Crystal  Method  Remark  W_sep [J/m²]
Li(110)/ZnO(10−10) (wurtzite type) interface  ML-r2SCAN+rVV10  this method failed a lab check  1.8
Pt(001)/ZrN(110) (rock salt type) interface  ML-r2SCAN+rVV10  this method failed a lab check  4.3
Sr(001)/Ta3N5(110) (pseudobrookite type) interface  ML-r2SCAN+rVV10  this method failed a lab check  1.5
Al(001) on LaScO3(001) (orthorhombic perovskite structure)  ML-r2SCAN+rVV10  this method failed a lab check  1.4
Os(0001) on BaO-ended BaZrO3(001) (cubic perovskite structure)  ML-r2SCAN+rVV10  this method failed a lab check  0.8
Pd(111)/N-ended TaN(10−12) (tungsten carbide structure) interface  ML-r2SCAN+rVV10  this method failed a lab check  2.4
TiN(001)/HfC(110) (rock salt type) interface  ML-r2SCAN+rVV10  this method failed a lab check  2.9
Pt(001)/N-ended TaN(10−12) (tungsten carbide structure) interface  ML-r2SCAN+rVV10  this method failed a lab check  2.6
Sn(100) on NaTaO3(001) (orthorhombic perovskite structure)  ML-r2SCAN+rVV10  this method failed a lab check  0.5
W(110) on ScPO4(100) (zircon structure)  ML-r2SCAN+rVV10  this method failed a lab check  1.0
TiN(001)/B-ended MoB2(0001) (rhombohedral MoB2 type) interface  ML-r2SCAN+rVV10  this method failed a lab check  2.2
TiAl(101)/B-ended MgB2(0001) (aluminium diboride type) interface  ML-r2SCAN+rVV10  this method failed a lab check  5.6